- amorphous Zr42Ti37Ga21 oxide: ML-DFT (r2SCAN) (remark: a learned potential made the glass) total dielectric constant (electronic + ionic) 22.4
- amorphous Hf65Al21La9Si5 oxide: ML-DFT (r2SCAN) (remark: a learned potential made the glass) total dielectric constant (electronic + ionic) 16.8
- amorphous Si67Ba22La6Al5 oxynitride with 51% N: ML-DFT (r2SCAN) (remark: a learned potential made the glass) total dielectric constant (electronic + ionic) 10.7
- amorphous W16Si37N12H35 (mass density 2.032 g cm⁻³): ML-DFT (r2SCAN) (remark: a learned potential made the glass) total dielectric constant (electronic + ionic) 10.3
- amorphous (La2O3)0.923(ZrO2)0.077: ML-DFT (r2SCAN) (remark: a learned potential made the glass) total dielectric constant (electronic + ionic) 26.7
- amorphous Ge35As18Te47: ML-DFT (r2SCAN) (remark: a learned potential made the glass) total dielectric constant (electronic + ionic) 24.1
- amorphous (B2O3)0.418(BaO)0.34(HfO2)0.241: ML-DFT (r2SCAN) (remark: a learned potential made the glass) total dielectric constant (electronic + ionic) 9.1
- amorphous (TiO2)0.7(HfO2)0.27(ZrO2)0.03: ML-DFT (r2SCAN) (remark: a learned potential made the glass) total dielectric constant (electronic + ionic) 26.8
- amorphous (HfO2)0.807(Y2O3)0.136(WO3)0.057: ML-DFT (r2SCAN) (remark: a learned potential made the glass) total dielectric constant (electronic + ionic) 19.0
- amorphous (Ta2O5)0.47(Y2O3)0.35(La2O3)0.18: ML-DFT (r2SCAN) (remark: a learned potential made the glass) total dielectric constant (electronic + ionic) 20.1
- amorphous Al45C39O16 (mass density 2.852 g cm⁻³): ML-DFT (r2SCAN) (remark: a learned potential made the glass) total dielectric constant (electronic + ionic) 12.0
- amorphous (SnO2)0.621(In2O3)0.168(Al2O3)0.075(ZnO)0.137: ML-DFT (r2SCAN) (remark: a learned potential made the glass) total dielectric constant (electronic + ionic) 14.5